Estimates, from a fitted model

For each compound: ML-estimated C12 [GPa]; ML-estimated bulk modulus [gigapascals]; ML-estimated enthalpy of formation ΔH_f [eV atom⁻¹]
BiIn3O6 = 100 150 -1.70
RbBaICl2 = 11 19 -2.42
Cu2GaMn = 100 110 -0.12
Fe0.7Cu0.3 = 110 130 0.09
InH3 = 10 16 0.33
NbVP = 160 210 -0.89
ZnC18Cl20 = 7.6 10 -0.18
BaTmFeNiO5 = 110 120 -2.58
B2CCo2Lu = 160 210 -0.49
K0.4Cs0.6F = 15 28 -2.90
Zn2Sb3 = 31 53 -0.10
TlZnF3 = 56 76 -2.32
ZrAlPt2 = 160 190 -1.10
CsGdO2 (R-3m) = 52 77 -2.91
AlIn2As3 = 47 65 -0.39
As4Cl11N3 = 4.5 9 -0.44
Li2SmSiGe = 31 62 -0.59
Cs2ZrCl4Br2 = 9 13 -2.20
Sr(HO)2 = 29 32 -2.01
ordered K0.5Li0.5F = 24 42 -3.07
Na3Lu2Br3F24 = 12 21 -2.12
CaZn(CO3)2 = 90 100 -2.10
Zn0.74Fe0.18Mg0.072Co0.008Al1.99O4 = 170 210 -3.05
Sr0.09La1.91CuO4 = 90 140 -2.95
Ba0.25Ca0.75AgAs = 43 59 -0.81
La0.3Y0.7 = 26 36 -0.05
MoWTa = 190 270 -0.10
Co0.39K0.61SbO3 = 71 90 -1.74
Tb2Si2S7 (Fd-3m) = 39 59 -1.53
CoBrO3 = 43 49 -0.57
Ti0.74Al0.26 = 90 110 -0.25
Ne0.9Nd0.1 = 3.0 3.6 -1.41